Estimates, from a fitted model

Each compound, then its ML-estimated Debye θ [K]
Pr₃Bi₄Ru₃ = 194
LaNb₄P₁₂ = 523
YbCl = 197
Y₀.₁Ir₀.₉ = 347
ZrMnSi = 478
Fe₂.₈₆₁₆Mn₀.₀₅₈₄Ge₁.₀₂Te₂ (P6₃/mmc) = 209
Zr₀.₀₃Ta₀.₉₇ = 258
LaRhAl4Sb2 = 303